Here, Li3InF6 has an ML-estimated bandgap of 7.96 electron volts.